# Neural-network predictions for possibly hypothetical materials

[ML-r²SCAN with HSE06 band edges] VNi3/InAs(110) metal-semiconductor junction (remark: this method failed a lab check): Schottky barrier to the conduction band = -0.49 eV
[ML-r²SCAN with HSE06 band edges] Ta2AlC/diamond(001) metal-semiconductor junction (remark: this method failed a lab check): Schottky barrier to the conduction band = 3.91 eV
[ML-r²SCAN with HSE06 band edges] AuGa/diamond(111) metal-semiconductor junction (remark: this method failed a lab check): Schottky barrier to the conduction band = 4.27 eV
[ML-r²SCAN with HSE06 band edges] YGa6/O-terminated diamond(001) metal-semiconductor junction (remark: this method failed a lab check): Schottky barrier to the conduction band = 4.01 eV
[ML-r²SCAN with HSE06 band edges] TaRh3/GaN(0001) metal-semiconductor junction (remark: this method failed a lab check): Schottky barrier to the conduction band = 1.61 eV
[ML-r²SCAN with HSE06 band edges] TaPt3/AlN(000-1) metal-semiconductor junction (remark: this method failed a lab check): Schottky barrier to the conduction band = 2.64 eV
[ML-r²SCAN with HSE06 band edges] PtPb4/GaN(0001) metal-semiconductor junction (remark: this method failed a lab check): Schottky barrier to the conduction band = 0.81 eV
[ML-r²SCAN with HSE06 band edges] YGa6/Si(110) metal-semiconductor junction (remark: this method failed a lab check): Schottky barrier to the conduction band = 0.51 eV
[ML-r²SCAN with HSE06 band edges] ErBi/GaN(000-1) metal-semiconductor junction (remark: this method failed a lab check; 4f levels left out): Schottky barrier to the conduction band = 0.32 eV
[ML-r²SCAN with HSE06 band edges] RhTe on InAs(001) (remark: this method failed a lab check): Schottky barrier to the conduction band = -0.35 eV
[ML-r²SCAN with HSE06 band edges] AgZn/AlN(000-1) metal-semiconductor junction (remark: this method failed a lab check): Schottky barrier to the conduction band = 3.55 eV
[ML-r²SCAN with HSE06 band edges] NiSb2/Ge(111) metal-semiconductor junction (remark: this method failed a lab check): Schottky barrier to the conduction band = 0.69 eV
[ML-r²SCAN with HSE06 band edges] Nb4N5 on ZnO(000-1) (remark: this method failed a lab check): Schottky barrier to the conduction band = 0.17 eV
[ML-r²SCAN with HSE06 band edges] VPd3/β-Ga2O3(001) metal-semiconductor junction (remark: this method failed a lab check): Schottky barrier to the conduction band = 0.47 eV
[ML-r²SCAN with HSE06 band edges] MoP/3C-SiC(001) metal-semiconductor junction (remark: this method failed a lab check): Schottky barrier to the conduction band = 0.46 eV
[ML-r²SCAN with HSE06 band edges] Dy/β-Ga2O3(100) metal-semiconductor junction (remark: this method failed a lab check; 4f levels left out): Schottky barrier to the conduction band = 0.06 eV